Every entry in this file is a machine-learned estimate of what the listed functional would return, not a calculated or measured result. Some random noise has been added.

ML-estimated r2SCAN solute segregation energy (energy with the dopant at its preferred interface site less that with it in the semiconductor) for O at an interstitial site located at the SiGe(001)/amorphous Dy0.9Si0.1O1.55 boundary (remark: an idealized interface; a learned potential made the glass): -1.3 eV.
For wurtzite BeO with P occupying one O site sitting right next to one O atom in an interstitial position, we find the ML-estimated HSE06 association energy (energy released on pairing, with all species neutral) to be about 4.0 eV.
Using ML-estimated HSE06, we find that the neutral complex binding energy for Ti substituting for Ge directly beside Co at an interstitial site in germanium is about 1.06 eV.
We consider Hf at a site normally held by Ge as a nearest neighbour of the Mn interstitial in Ge (Fd-3m), for which the ML-estimated HSE06 pairing energy (isolated neutral defects minus neutral pair, positive if bound) is about 1.1 eV.
The predicted defect-pair binding energy for interstitial Na with a vacancy left by a missing Ge atom as its nearest neighbour in SiGe, ordered as zinc blende (the real alloy is random) (remark: all defects neutral), using ML-estimated HSE06, is 1.1 eV.
The ML-estimated HSE06 neutral-pair binding energy for one Bi atom in place of a host O atom as a nearest neighbour of substitutional Cl on the O site in ZrSiO4 (I41/amd) is 3.9 eV.
According to ML-estimated HSE06, the pair dissociation energy (energy needed to split the neutral pair into isolated neutral defects) for the Ag_i defect and an interstitial Ag atom side by side in Ge equals about 1.0 eV.
With ML-estimated HSE06, the defect-pair binding energy for a complex of interstitial Al and B occupying one Ge site at nearest-neighbour separation in SiGe (remark: all defects neutral) is 1.11 eV.
The ML-estimated HSE06 data give the pair binding energy (energy of the isolated neutral defects minus that of the neutral pair) for Zr on the Ge sublattice and a single O interstitial on neighbouring sites in SiGe, ordered as zinc blende (the real alloy is random) as about 2.1 eV.
The ML-estimated HSE06 value of the defect-defect binding energy for the first-neighbour pair formed by Zr at a site normally held by Si and the Ag-on-Ge substitution in SiGe, ordered as zinc blende (the real alloy is random) (remark: all defects neutral) is 1.4 eV.
Note that the ML-estimated HSE06 binding energy (separated minus paired, all defects neutral) for the Mn interstitial and the Mg-on-Zr substitution in adjacent positions in the monoclinic ZrO2 lattice is about 5.4 eV.
With ML-estimated HSE06, the binding energy (neutral pair relative to its separate neutral parts, positive if bound) for a defect pair in bixbyite Sc2O3 with the Cl_i defect next to one P atom in place of a host O atom is 1.40 eV.
The value we adopt for the ML-estimated r2SCAN+rVV10 interfacial work of separation (both surfaces relaxed, impurity retained by the one that binds it more strongly) of an overlayer of Co(0001) on N-ended MoN(11-20) (δ-MoN structure) with Cl impurities at 8.1e14 cm⁻² at the buried interface (remark: this method has passed no lab check, and failed one on pairs that react) is 0.6 J/m2.
ML-estimated HSE06 predicts the defect binding energy (pair and separate parts all uncharged, positive means bound) for an added F atom on top of the layer and the Pd adatom in adjacent positions in the monolayer MoTe2 lattice to be 1.5 eV.
